Compound & Method & Remark & Mean cation coordination number \\
\hline
amorphous (Ga₂O₃)₀.₂₂₇(ZnO)₀.₄₃₈(In₂O₃)₀.₂₀₃(Al₂O₃)₀.₁₃₃ & ML-r2SCAN+rVV10 & a learned potential made the glass & 4.7 \\
amorphous (TeO₂)₀.₇₂(TiO₂)₀.₂₈ & ML-r2SCAN+rVV10 & a learned potential made the glass & 4.4 \\
amorphous Al50Si50 oxynitride with 5% N & ML-r2SCAN+rVV10 & a learned potential made the glass & 4.2 \\
amorphous Ta₀.₆₉Ti₀.₃₁O₁.₇₉₄N₀.₃₆₇ & ML-r2SCAN+rVV10 & a learned potential made the glass & 5.5 \\